Surrogate-model predictions

At the surrogate r²SCAN+rVV10 level, Fm-3m PtIn2(111) on Pnma BaCu2S2(001) (remark: this method failed a lab check: work of separation) shows a work of separation of 1.49 J/m². At the surrogate r²SCAN+rVV10 level, R-3m MoB2 (10-14) on I4/mmm WSi2 (110) shows a work of separation of 3.35 J/m². According to surrogate r²SCAN+rVV10, Fm-3m ScAs(100) on Fm-3m Al(111) has a work of separation of 1.1 J/m². According to surrogate r²SCAN+rVV10, Pm-3n Nb3Au(111) on P63/mmc AuSn(0001) has a work of separation of 3.52 J/m². At the surrogate r²SCAN+rVV10 level, P6222 NbSi2(0001) on Fddd TiSi2(001) shows a work of separation of 4.71 J/m². At the surrogate r²SCAN+rVV10 level, Pm-3m LaCd (110) on Fm-3m Mg2Ge (110) (remark: this method failed a lab check: work of separation) shows a work of separation of 1.54 J/m². At the surrogate r²SCAN+rVV10 level, P63/mmc Ti3AlC2 (0001) on Cmcm HfTe5 (010) shows a work of separation of 2.24 J/m². According to surrogate r²SCAN+rVV10, Fm-3m La (100) on Cmcm YSi (001) has a work of separation of 1.91 J/m². According to surrogate r²SCAN+rVV10, P63mc CdS (11-20) on P63mc MgTe (10-10) has a work of separation of 0.54 J/m². At the surrogate r²SCAN+rVV10 level, Fddd Ag2SO4 (001) on P42/ncm AuBr (001) shows a work of separation of 0.29 J/m². According to surrogate r²SCAN+rVV10, Cmcm YSi(010) on P-43m Cu3NbS4(110) (remark: this method failed a lab check: work of separation) has a work of separation of 1.45 J/m². According to surrogate r²SCAN+rVV10, Pm-3m LiTl (100) on P63mc CdS (11-20) (remark: this method failed a lab check: work of separation) has a work of separation of 1 J/m². According to surrogate r²SCAN+rVV10, P63/mcm Sc5Si3 (10-10) on Fm-3m Ca (110) has a work of separation of 1.55 J/m². According to surrogate r²SCAN+rVV10, a film of Cd (0001) on SrVO3 (110) (remark: this method has passed no lab check, and failed one on pairs that react) has a work of separation of 0.58 J/m². At the surrogate r²SCAN+rVV10 level, P6/mmm BaAg5 (11-21) on P63/m Nb3S4 (10-10) shows a work of separation of 1.39 J/m². At the surrogate r²SCAN+rVV10 level, Fm-3m YSb(100) on P63/mmc Ti2GaN(10-11) shows a work of separation of 1.45 J/m². According to surrogate r²SCAN+rVV10, Hf(0001) on NiGe(111) (MnP structure) (remark: this method has passed no lab check, and failed one on pairs that react) has a work of separation of 3.81 J/m². According to surrogate r²SCAN+rVV10, Pmn21 WTe2 (001) on P213 PtAl (110) has a work of separation of 0.93 J/m². At the surrogate r²SCAN+rVV10 level, Pm-3m Po (100) on Pm-3m YbPd (110) shows a work of separation of 1.81 J/m². According to surrogate r²SCAN+rVV10, Pm-3m LaB6 (111) on P63/mmc V2AlC (0001) has a work of separation of 4.09 J/m². According to surrogate r²SCAN+rVV10, P42/mnm MgF2(110) on P-3m1 SrMg2N2(0001) has a work of separation of 0.67 J/m². At the surrogate r²SCAN+rVV10 level, P-3m1 CaI2 (0001) on Cc Cu2SiSe3 (010) shows a work of separation of 0.19 J/m². At the surrogate r²SCAN+rVV10 level, Pnma NiGe (001) on Pcca BiGaO3 (001) (remark: this method failed a lab check: work of separation) shows a work of separation of 1.05 J/m². According to surrogate r²SCAN+rVV10, Pm-3m NbRh3 (100) on I4/mcm Nb5Si3 (110) has a work of separation of 4.61 J/m². At the surrogate r²SCAN+rVV10 level, Pm-3m TlBr (110) on Fd-3m ZnCr2O4 (100) shows a work of separation of 0.99 J/m². At the surrogate r²SCAN+rVV10 level, a film of Ta (110) on Al-ended Nb2AlC (0001) (remark: this method has passed no lab check, and failed one on pairs that react) shows a work of separation of 4.4 J/m². According to surrogate r²SCAN+rVV10, P63/mmc Ti3AlC2 (0001) on Fm-3m SrSe (100) (remark: this method failed a lab check: work of separation) has a work of separation of 1.26 J/m². At the surrogate r²SCAN+rVV10 level, I4/mcm Hf2Si(001) on Pm-3m TiIr3(110) shows a work of separation of 5.73 J/m². At the surrogate r²SCAN+rVV10 level, R-3m Ca2AsI (10-11) on R-3m RbNdSe2 (0001) shows a work of separation of 0.28 J/m². At the surrogate r²SCAN+rVV10 level, P42/mnm MgF2(101) on Cmcm BaPdS2(010) shows a work of separation of 0.43 J/m². According to surrogate r²SCAN+rVV10, Ga(010) on Si3N4(10−10) (α-silicon nitride structure) (remark: this method failed its lab check) has a work of separation of 2.11 J/m². At the surrogate r²SCAN+rVV10 level, Pm-3m TmMg (110) on P6/mmm TaB2 (10-11) shows a work of separation of 2.98 J/m².